Properties predicted by machine learning for materials that may not exist (not simulated directly):

Crystal	Space group	Case	Theory	Remark	Result
BaBi2O6	P-31m	Ba-site Ca (Ca(Ba))	an ML model of the study of a defect (r²SCAN, against HSE06's band edges, with one trapped carrier's self-interaction removed)	further charges may be stable	defect formation energy (DFE) with E_F at the center of the band gap, under defect-favoring growth conditions 1.0 eV
LaCuS2	P21/c	(001)-oriented surface, from the bulk band edges	ML-HSE06	-	ionization potential (IP) 5.4 eV